These calculated values have been blurred a little, so none is exact.

For the Be-Be pair (Be(Al)–Be(Al)) in wurtzite AlN (P6_3mc, No. 186), the pair binding energy (energy released on pairing) for neutral defects expected from approximate hybrid DFT (HSE06) is 0.42 eV.
Method: approximate hybrid DFT (HSE06); property: pair binding energy (energy released on pairing) for neutral defects; structure: the Sn-H pair (Sn(Ge)–H(i)) in diamond-cubic Ge; value: -0.1 eV.
What does approximate hybrid DFT (HSE06) give for the pair binding energy (energy released on pairing) for neutral defects of the F-H pair (F(O)–H(i)) in zircon-type ZrSiO4? 3.47 eV.
The approximate hybrid DFT (HSE06) value of the pair binding energy (energy released on pairing) for neutral defects for In on Si's site next to Zn on Si's site in diamond cubic Si (Fd-3m) is 1.5 eV.
The approximate hybrid DFT (HSE06) prediction for the pair binding energy (energy released on pairing) for neutral defects of the Nb-vacancy pair (Nb(Sn)–V(Sn)) in rutile SnO2 (remark: the host may rearrange around Nb_Sn–v_Sn(0); Nb_Sn–v_Sn can rearrange into a lower defect; v_Sn(0) can rearrange into a lower defect; the host may rearrange around v_Sn(0); v_Sn can rearrange into a lower defect) is about 2.9 eV.
System: the Ge-F pair (Ge(Si)–F(i)) in diamond cubic Si (Fd-3m, No. 227); functional: approximate hybrid DFT (HSE06); pair binding energy (energy released on pairing) for neutral defects: -0.1 eV.
If you need the pair binding energy (energy released on pairing) for neutral defects for the Si-Ta pair (Si(Hf)–Ta(Hf)) in ferroelectric orthorhombic HfO2, approximate hybrid DFT (HSE06) gives 0.25 eV.
For the N-vacancy pair (N(O)–V(O)) in cubic Sc2O3 (Ia-3, No. 206), we find the approximate hybrid DFT (HSE06) pair binding energy (energy released on pairing) for neutral defects to be 2.65 eV.
In the approximate hybrid DFT (HSE06) description of S on O's site next to Zr on Hf's site in monoclinic HfO2 (P21/c), the pair binding energy (energy released on pairing) for neutral defects is about -0.25 eV.
Next is Be on Al's site next to C on As's site in zinc-blende AlAs (F-43m) (remark: Be_Al–C_As(0) may not be converged), where approximate hybrid DFT (HSE06) puts the pair binding energy (energy released on pairing) for neutral defects at about 0.1 eV.
For the Al-Sn pair (Al(Si)–Sn(Si)) in diamond cubic Si (Fd-3m, No. 227) (remark: Al_Si–Sn_Si(0) may not be converged), the pair binding energy (energy released on pairing) for neutral defects expected from approximate hybrid DFT (HSE06) is about 0.10 eV.
